formula; space group; system; functional; c-axis lattice thermal conductivity [W m⁻¹ K⁻¹]
Dy3NiIrS7; #173; temperature: 300 K; ML-DFT (r2SCAN); 1.96
Ba3Fe2MoO9; #186; temperature: 300 K; ML-r2SCAN+U; 2.63
BaMo(PO4)2; #12; temperature: 300 K; ML-r2SCAN+U; 1.40
Be(IO3)2; #4; temperature: 300 K; ML-DFT (r2SCAN); 2.90
CuGe2O5; #51; temperature: 300 K; ML-DFT (r2SCAN); 2.34
MgInSbTe; #97; temperature: 300 K; ML-r2SCAN+rVV10; 3.45
ordered BeSn0.5Si0.5As2; #82; temperature: 300 K; ML-DFT (r2SCAN); 32.8
SbNdV2O8; P4/nnc; at 300 K; ML-DFT (r2SCAN); 3.36
IrSn6F3; #167; temperature: 300 K; ML-r2SCAN+rVV10; 2.01
BiI3; P-31m; at 300 K; ML-r2SCAN+rVV10; 0.39
NiCr2Se4; #12; temperature: 300 K; ML-DFT (r2SCAN); 4.3
Sr6BiCo(BO3)6; #148; temperature: 300 K; ML-DFT (r2SCAN); 1.91
Sr2ZnGe2O7; #113; temperature: 300 K; ML-DFT (r2SCAN); 1.22
AgZn2GaSe4; #121; temperature: 300 K; ML-DFT (r2SCAN); 2.93
NdNbO4; #13; temperature: 300 K; ML-DFT (r2SCAN); 7.6
CsNiF3; #63; temperature: 300 K; ML-r2SCAN+U; 3.00
ZnMnMoO6; P42nm; at 300 K; ML-r2SCAN+U; 6.0
Ba3Mg9Se10S2; #156; temperature: 300 K; ML-r2SCAN+rVV10; 1.77
BaZnV2O7; #14; temperature: 300 K; ML-DFT (r2SCAN); 0.88
ordered LiNbSe0.5S1.5; #156; temperature: 300 K; ML-DFT (r2SCAN); 2.63
ordered Na0.5Li0.5PbO; #62; temperature: 300 K; ML-DFT (r2SCAN); 1.12
MnPt2O6; #162; temperature: 300 K; ML-r2SCAN+U; 20.3
KCdVO4; #81; temperature: 300 K; ML-DFT (r2SCAN); 0.76
SrSF; #64; temperature: 300 K; ML-DFT (r2SCAN); 3.7